- SrCaCdAs2 (space group Cmc2_1, orthorhombic): ML-r²SCAN+rVV10 electron effective mass along c 0.33 m_0
- NiSO3·5H2O (space group P1, triclinic): ML-r²SCAN+rVV10 electron effective mass along c 12.3 m_0
- Rb4ZnSb2 (space group R-3m): ML-r²SCAN+rVV10 electron effective mass along c 0.245 m_0
- K2ScVO6 (space group R3, rhombohedral): ML-r²SCAN+U electron effective mass along c 13.8 m_0